Estimated by a model fitted to DFT

Formula & Space group & System & Theory & Result \\
\hline
α-quartz SiO2 & P3221 & C_Si-C_i pair & ML-HSE06 & association energy for C_Si(0) + C_i(+1) → C_Si–C_i(+1) 2.42 eV \\
θ-Al2O3 & - & single N atom replacing O immediately neighbouring C on the O sublattice & ML-estimated HSE06 & binding energy (positive if they attract) (C_O(-2) + N_O(-1) → C_O–N_O(-3)) -0.67 eV \\